| Compound | Space group | Case | Functional | Remark | Result |
|---|---|---|---|---|---|
| MoBaO4 | I41md | - | ML-HSE06 hybrid DFT | - | E_f -2.46 eV per atom |
| amorphous Be0.7Ge0.3O1.3 on 4H-SiC | - | - | ML-r²SCAN with hybrid band edges | a learned potential made the glass; this method failed a lab check | conduction band offset (Be0.7Ge0.3O1.3 relative to 4H-SiC) 0.84 eV |
| amorphous Ti57Si30Al13 oxide | - | - | ML-r2SCAN meta-GGA | a learned potential made the glass | energy of formation per atom -2.95 eV per atom |
| KAlSiO4 | Pna21 | - | ML-r2SCAN meta-GGA | - | r2SCAN high-frequency relative permittivity 2.32 |
| Cr8Fe3N3 | Fmm2, No. 42 | - | ML-r2SCAN meta-GGA | - | bulk resistivity at room temperature 99 μΩ cm |
| TmTaO4 | P2/c | O migration by the vacancy mechanism, charge: -2, path: the easiest | ML-HSE06 on a learned potential's paths | - | diffusion barrier 0.94 eV |
| CuLu2NaSe4 | P3c1, No. 158 | - | ML-r²SCAN+rVV10 | - | bulk modulus B0 56 GPa |
| Sr-terminated SrZrO3(101)/Cu(111) interface | - | - | ML-r²SCAN+rVV10 with HSE06 band edges | - | Schottky barrier height for electrons 1.99 eV |
| P4Rh6Sn | P-6m2, No. 187 | - | ML-r2SCAN meta-GGA | - | bulk resistivity at room temperature 67 μΩ cm |
| Ag2RaS4Sn (01-12) surface | P3121, No. 152 | from the bulk band edges | ML-HSE06 hybrid DFT | - | valence band maximum below the vacuum level 5.77 eV |
| cubic RbI(100) covered by tetragonal CoSn2(110) | - | - | ML-r²SCAN+rVV10 | this method failed a lab check | work of separation (WoS) 0.29 J/m2 |
| Pnnm RuAs2(001) on Pm-3n W(100) | - | - | ML-r²SCAN+rVV10 | this method failed a lab check | work of separation (WoS) 4.47 J/m2 |